Estimated by a model fitted to DFT

At the ML-predicted r2SCAN+rVV10 level, calcium molybdate (112)/silver thiophosphate (010) shows a work of separation of 0.55 J m-2.
According to ML-predicted r2SCAN+rVV10, thorium monoselenide (100)/ThNi2(0001) has a work of separation of 2.58 J m-2.
According to ML-predicted r2SCAN+rVV10, ScPt(110)/bismuth(01-12) has a work of separation of 1.5 J m-2.
According to ML-predicted r2SCAN+rVV10, chromium(111)/LuPd(111) has a work of separation of 2.96 J m-2.
According to ML-predicted r2SCAN+rVV10, P4/nmm HfSiS(001) on P6422 TaSi2(10-11) has a work of separation of 0.98 J m-2.
According to ML-predicted r2SCAN+rVV10, zirconium triselenide (001)/BaSiN2(010) has a work of separation of 0.64 J m-2.
At the ML-predicted r2SCAN+rVV10 level, Fm-3m Ni(100) on Pnma Na2S5(011) (remark: this method failed a lab check: work of separation) shows a work of separation of 2.78 J m-2.
At the ML-predicted r2SCAN+rVV10 level, silicon(110)/LiC(011) shows a work of separation of 0.93 J m-2.
At the ML-predicted r2SCAN+rVV10 level, ruthenium dioxide (101)/CaMg2As2(10-11) (remark: this method failed a lab check: work of separation) shows a work of separation of 1.23 J m-2.
According to ML-predicted r2SCAN+rVV10, Cmc21 ZrGeTe4(010) on I-42d CuAlSe2(110) has a work of separation of 0.33 J m-2.
At the ML-predicted r2SCAN+rVV10 level, gold(111)/PdHg(101) shows a work of separation of 2.3 J m-2.
At the ML-predicted r2SCAN+rVV10 level, TmAu(100)/SmRh(100) shows a work of separation of 4.16 J m-2.
According to ML-predicted r2SCAN+rVV10, niobium(100)/yttrium disilicate (010) (remark: this method failed a lab check: work of separation) has a work of separation of 1.77 J m-2.
At the ML-predicted r2SCAN+rVV10 level, Pt2Ge3(001)/thorium dioxide (111) (remark: this method failed a lab check: work of separation) shows a work of separation of 0.98 J m-2.
At the ML-predicted r2SCAN+rVV10 level, diyttrium carbide (0001)/Gd2BiO2(101) shows a work of separation of 2.19 J m-2.
According to ML-predicted r2SCAN+rVV10, Cu2SnTe3(010)/scandium vanadate (100) (remark: this method failed a lab check: work of separation) has a work of separation of 0.45 J m-2.